At the ML-r2SCAN level, SrCd2 [#74] (remark: without LO-TO splitting) shows a highest zone-center phonon frequency of 129 cm-1.

At the ML-r2SCAN+rVV10 level, Sr2CaP2 [#36] (remark: without LO-TO splitting) shows a highest zone-center phonon frequency of 300 cm-1.

According to ML-r2SCAN, Li24TeAs2S9O11 [#9] (remark: without LO-TO splitting) has a highest zone-center phonon frequency of 784 cm-1.

According to ML-r2SCAN, Sr2VN3 [#15] (remark: without LO-TO splitting) has a highest zone-center phonon frequency of 951 cm-1.

According to ML-r2SCAN, SrBe3PbF12 [#148] (remark: without LO-TO splitting) has a highest zone-center phonon frequency of 908 cm-1.

At the ML-PBEsol+U level, ErSc2TlNi4O10 [Pmc21] (remark: without LO-TO splitting) shows a highest zone-center phonon frequency of 627 cm-1.

According to ML-r2SCAN, Ca2CoC3 [#2] (remark: without LO-TO splitting) has a highest zone-center phonon frequency of 1582 cm-1.

According to ML-r2SCAN, Ir3PSe2I2 [#35] (remark: without LO-TO splitting) has a highest zone-center phonon frequency of 442 cm-1.

According to ML-r2SCAN, Sr2YMnO5 [P-42m] (remark: without LO-TO splitting) has a highest zone-center phonon frequency of 661 cm-1.

According to ML-r2SCAN, PbPd(BO3)2 [#148] (remark: without LO-TO splitting) has a highest zone-center phonon frequency of 1229 cm-1.

At the ML-r2SCAN level, C11H9ClO4 [#4] (remark: without LO-TO splitting) shows a highest zone-center phonon frequency of 3177 cm-1.

According to ML-r2SCAN, BaLaO2 [P21/m] (remark: without LO-TO splitting) has a highest zone-center phonon frequency of 394 cm-1.

According to ML-HSE06, Sc2GeO5 [#5] (remark: without LO-TO splitting) has a highest zone-center phonon frequency of 801 cm-1.

At the ML-r2SCAN level, Tl2Hf3OF12 [R-3m] (remark: without LO-TO splitting) shows a highest zone-center phonon frequency of 683 cm-1.

According to ML-r2SCAN, PdGa3As2Se2 [P-4m2] (remark: without LO-TO splitting) has a highest zone-center phonon frequency of 264 cm-1.

According to ML-r2SCAN+rVV10, LiCd2AlSe4 [#11] (remark: without LO-TO splitting) has a highest zone-center phonon frequency of 440 cm-1.

At the ML-r2SCAN+rVV10 level, Ca2(BO3)(OH) [#4] (remark: without LO-TO splitting) shows a highest zone-center phonon frequency of 3171 cm-1.

At the ML-r2SCAN+U level, Ce2SiO4Hf [#57] (remark: without LO-TO splitting) shows a highest zone-center phonon frequency of 718 cm-1.

At the ML-r2SCAN level, pyrochlore Sm2Zr2O7 (remark: without LO-TO splitting) shows a highest zone-center phonon frequency of 768 cm-1.

At the ML-r2SCAN level, Sr2Al10CoCu3O20 [#2] (remark: without LO-TO splitting) shows a highest zone-center phonon frequency of 875 cm-1.

According to ML-r2SCAN, Zn5Te4H10S6O40 [#14] (remark: without LO-TO splitting) has a highest zone-center phonon frequency of 3495 cm-1.

At the ML-r2SCAN level, Zn3O3Te [#148] (remark: without LO-TO splitting) shows a highest zone-center phonon frequency of 594 cm-1.

At the ML-PBEsol+U level, CdSe [#194] (remark: without LO-TO splitting) shows a highest zone-center phonon frequency of 171 cm-1.

At the ML-PBEsol+U level, Lu2Ru2O7 [Fd-3m] (remark: without LO-TO splitting) shows a highest zone-center phonon frequency of 727 cm-1.